Task: estimate the ML-DFT (r2SCAN) result for AuCa6In2 (P-62m, #189).
Answer: Debye temperature TD 209 K

Task: estimate the ML-r2SCAN+rVV10 result for Hg2Sb2Sr (P-3m1, #164).
Answer: Debye temperature TD 154 K

Task: estimate the ML-DFT (r2SCAN) result for Ge2NiRuY (I-4m2, #119).
Answer: Debye temperature TD 393 K

Q: What does ML-r2SCAN+rVV10 give for As3Ga2P4SbY6 (R3, #146)?
A: The Debye temperature TD is 370 K.